| crystal | space group | case | theory | remark | result |
|---|---|---|---|---|---|
| Mg5Se4Te | I-4m2, tetragonal | - | ML-r²SCAN+rVV10 | - | bulk elastic modulus 47.6 GPa |
| CaIn2O4 | Fd-3m, cubic | point defect H_i | ML-hybrid DFT (HSE06) | further charges may be stable | (0/1+) defect level above the top of the valence band 3.55 eV |
| KTa0.5Nb0.5O3/LaAl0.25Sc0.75O3 on K0.5Ag0.5NbO3(001) | - | - | an ML model of a dielectric-dependent hybrid + spin-orbit coupling | this method failed a lab check | valence band offset (KTa0.5Nb0.5O3 relative to LaAl0.25Sc0.75O3) -0.05 eV |
| H4Mg2SiSn | I-4, tetragonal | - | ML-DFT (r2SCAN) | - | lattice contribution to the thermal conductivity at room temperature (directional average, single isotope per element, r2SCAN + BTE) 4.3 W m-1 K-1 |
| LuO12Y7 | I212121, orthorhombic | - | ML-r²SCANh | - | static dielectric constant κ 12.4 |
| Ce3NaRb15ScSe17 | Pmm2, orthorhombic | - | ML-r²SCAN+rVV10 | - | CBM effective mass 23.3 m_e |
| CoIn2O12Sr3Ta2 | R-3, rhombohedral | point defect Vac_O^×, O-rich regime | ML-DFT (r2SCAN) | - | formation enthalpy 5.02 eV |
| Fm-3m ZrN(100) on I4/mmm Sr4P2O(001) | - | - | ML-r²SCAN+rVV10 with HSE06 band edges | this method failed a lab check | Schottky barrier to the conduction band -0.05 eV |
| Rh18Pt11Ni8 | P4/mbm | - | ML-DFT (r2SCAN) | - | estimated VBM–CBM gap 0.00 eV |
| AlB2Hf4O | P-6m2, hexagonal | - | ML-DFT (r2SCAN) | - | estimated VBM–CBM gap 0.00 eV |
| AlGaSb2(110)–ZrNi2Ga interface | - | - | ML-r²SCAN with HSE06 band edges | this method failed a lab check | Schottky barrier to the conduction band 0.30 eV |
| Ta(110) in contact with Mg-terminated cubic perovskite-structured KMgF3(001) | - | - | ML-r²SCAN+rVV10 | this method failed a lab check | interfacial cleavage energy 0.62 J m⁻² |
| AlCuSe4Zn2 | I-42m, tetragonal | point defect Br_Se, at the allowed chemical potentials that minimize its formation energy | ML-r²SCAN with HSE06 band edges | further charges may be stable | formation energy ΔE_f with the Fermi level at the center of the bandgap 1.02 eV |
| (11-20)-oriented GaKO2 surface | R3, rhombohedral | - | ML-DFT (r2SCAN) | - | ionisation energy 4.29 eV |
| Al8Cr4Zn | I-4m2, tetragonal | - | ML-DFT-PBEsol | - | electron-phonon resistivity at 300 K 68 uOhm cm |
| melt-quenched amorphous zirconium yttrium oxide (Zr0.9Y0.1O1.95) | - | - | ML-r²SCAN with HSE06's shift | a learned potential made the glass; this method failed a lab check | estimated Tauc optical gap 5.09 eV |